{"compound": "HgInAlTe4", "space_group": "I-4, tetragonal", "method": "ML-r2SCAN and r2SCAN+rVV10", "electronic permittivity": 9.0}
{"compound": "barium hexatitanate", "space_group": "P-1, triclinic", "method": "ML-DD-r2SCANH with spin-orbit coupling", "estimated band gap [eV]": 4.73}
{"compound": "Cs3Ag2ScBr8", "space_group": "P-3m1, trigonal", "method": "ML-r2SCAN+rVV10", "estimated band gap [eV]": 2.94}
{"compound": "film of NdBO3(011) on TeO2(101)", "method": "ML-r2SCAN+rVV10 with HSE06 band edges", "remark": "4f levels left out", "valence offset (film less substrate) [eV]": 0.14}